Moreover, SrAs3 has an ML-estimated formation energy of -0.54 eV per atom.